Estimated by a model fitted to DFT

| Crystal | Theory | Remark | Result |
|---|---|---|---|
| B2 HoRh(110) on top of hexagonal NbN(10-10) | estimated r2SCAN+rVV10 | - | work per unit area to separate the interface into two free surfaces 2.9 J m-2 |
| Fm-3m AcH2(111) on I4/mmm MoSi2(101) | estimated r2SCAN+rVV10 | - | work per unit area to separate the interface into two free surfaces 1.9 J m-2 |
| perovskite NdScO3(001) on top of cubic Ge(100) | estimated r2SCAN+rVV10 | - | work per unit area to separate the interface into two free surfaces 1.3 J m-2 |
| cubic TaC(100) on top of tetragonal RbN3(101) | estimated r2SCAN+rVV10 | this method failed a lab check: work of separation | work per unit area to separate the interface into two free surfaces 0.7 J m-2 |
| cubic Fe(110) on top of fcc Pd(111) | estimated r2SCAN+rVV10 | - | work per unit area to separate the interface into two free surfaces 4.4 J m-2 |
| cubic La(100) on top of monoclinic HfO2(10-1) | estimated r2SCAN+rVV10 | this method failed a lab check: work of separation | work per unit area to separate the interface into two free surfaces 1.7 J m-2 |
| Rh(001) on CaF2(110) (fluorite structure) | estimated r2SCAN+rVV10 | this method failed a lab check: a work of adhesion's change between two substrates | reversible work per unit area to separate the interface into two free surfaces 0.7 J m-2 |
| Im-3m K(100) on P63/mmc Ho(0001) | estimated r2SCAN+rVV10 | - | work per unit area to separate the interface into two free surfaces 0.7 J m-2 |
| cubic FeSi(110) on top of c-BN(110) | estimated r2SCAN+rVV10 | - | work per unit area to separate the interface into two free surfaces 2 J m-2 |
| Fm-3m VN(100) on Pm-3m ZrRu(100) | estimated r2SCAN+rVV10 | - | work per unit area to separate the interface into two free surfaces 3.4 J m-2 |
| monoclinic NbAs2(10-1) on top of monoclinic Nb6C5(110) | estimated r2SCAN+rVV10 | - | work per unit area to separate the interface into two free surfaces 2.6 J m-2 |
| tetragonal CuAu(001) on top of sodalite-type Ca4Al6O13(100) | estimated r2SCAN+rVV10 | this method failed a lab check: work of separation | work per unit area to separate the interface into two free surfaces 1.1 J m-2 |
| tetragonal TaO2(101) on top of tetragonal Ti5Te4(100) | estimated r2SCAN+rVV10 | - | work per unit area to separate the interface into two free surfaces 0.8 J m-2 |
| tetragonal Ir3Si(110) on top of cubic ZnS(110) | estimated r2SCAN+rVV10 | this method failed a lab check: work of separation | work per unit area to separate the interface into two free surfaces 1.9 J m-2 |
| tetragonal Ti5Se4(110) on top of monoclinic NbTe2(10-1) | estimated r2SCAN+rVV10 | - | work per unit area to separate the interface into two free surfaces 0.4 J m-2 |
| Fd-3m YPt2(100) on I4/mmm WSi2(110) | estimated r2SCAN+rVV10 | - | work per unit area to separate the interface into two free surfaces 3.4 J m-2 |
| C15 YRh2(110) on top of tetragonal ZrO2(100) | estimated r2SCAN+rVV10 | this method failed a lab check: work of separation | work per unit area to separate the interface into two free surfaces 2 J m-2 |
| orthorhombic Cu2GeTe3(101) on top of rhombohedral RbDyO2(0001) | estimated r2SCAN+rVV10 | this method failed a lab check: work of separation | work per unit area to separate the interface into two free surfaces 0.4 J m-2 |
| ZrSi2-type HfGe2(021) on top of rhombohedral CuAlO2(01-12) | estimated r2SCAN+rVV10 | this method failed a lab check: work of separation | work per unit area to separate the interface into two free surfaces 0.7 J m-2 |
| P42/mnm CrO2(100) on P213 PtAl(110) | estimated r2SCAN+rVV10 | - | work per unit area to separate the interface into two free surfaces 2.3 J m-2 |
| hexagonal TaSi2(0001) on top of cubic ZnSe(110) | estimated r2SCAN+rVV10 | this method failed a lab check: work of separation | work per unit area to separate the interface into two free surfaces 1.1 J m-2 |
| cubic SrHg(100) on top of rhombohedral NaInSe2(10-14) | estimated r2SCAN+rVV10 | this method failed a lab check: work of separation | work per unit area to separate the interface into two free surfaces 1.8 J m-2 |
| I4/mcm CuAl2(110) on Fm-3m Al(110) | estimated r2SCAN+rVV10 | - | work per unit area to separate the interface into two free surfaces 1.9 J m-2 |
| Cmcm NiB(110) on P63/mmc Ti2AlC(0001) | estimated r2SCAN+rVV10 | - | work per unit area to separate the interface into two free surfaces 4.9 J m-2 |
| D0a TaNi3(001) on top of kagome CoSn(20-21) | estimated r2SCAN+rVV10 | - | work per unit area to separate the interface into two free surfaces 3.4 J m-2 |
| hexagonal Ru(0001) on top of orthorhombic CaTi2O4(021) | estimated r2SCAN+rVV10 | - | work per unit area to separate the interface into two free surfaces 3.5 J m-2 |
| L10 NbIr(100) on top of CaCu5-type ThIr5(11-21) | estimated r2SCAN+rVV10 | - | work per unit area to separate the interface into two free surfaces 5.1 J m-2 |
| I41md TaP(001) on P63/mmc BaNiO3(11-20) | estimated r2SCAN+rVV10 | this method failed a lab check: work of separation | work per unit area to separate the interface into two free surfaces 5.3 J m-2 |
| I4/mcm Ta2Si(211) on I4/mcm Ta2Ni(211) | estimated r2SCAN+rVV10 | - | work per unit area to separate the interface into two free surfaces 5.1 J m-2 |
| orthorhombic YGe(001) on top of cubic Ti2C(111) | estimated r2SCAN+rVV10 | - | work per unit area to separate the interface into two free surfaces 2.8 J m-2 |
| Pnma Ni3B(010) on I4/mcm Zr2Si(101) | estimated r2SCAN+rVV10 | - | work per unit area to separate the interface into two free surfaces 4.8 J m-2 |
| cubic LaCd(110) on top of tetragonal BaTiO3(100) | estimated r2SCAN+rVV10 | this method failed a lab check: work of separation | work per unit area to separate the interface into two free surfaces 2.5 J m-2 |